Estimates, from a fitted model

# ML-estimated room-temperature thermal conductivity [W/(m K)]; ML-estimated T_m [kelvins]; ML-estimated highest phonon frequency [meV]; ML-estimated enthalpy of formation [eV per atom]
Fe2AuSe4 1.64 1007 33.8 -0.30
Al0.94B0.06N 22.1 2347 106 -1.60
NaRbO 1.65 960 40.3 -1.31
BaCaAg2P2 1.96 1395 31.8 -0.81
Cu2SeO3 1.70 898 91.3 -0.76
NaTl3I4 0.284 656 13.5 -0.82
Re3ZnSiAs7P2 4.27 1471 58.2 -0.25
Nd3.97Cr0.03MnSe6O 1.15 1675 37.1 -2.17
TlKTe 0.62 846 15.7 -0.69
tetragonal CeOSbSe1.98S0.02 (P4/nmm, tetragonal) 0.77 1364 49.7 -1.79
Nb4MnTe8 1.81 1473 33.3 -0.59
Ba2NdSbTe6 0.51 1287 22.0 -1.28
Co0.93Ni0.07S 5.5 1354 44.7 -0.49
W2Sr3N6 5.3 1701 112 -0.97
Fe2NP 8.5 1463 81.7 -0.42
MgHg0.6Zn0.4Te2 1.03 1147 33.9 -0.66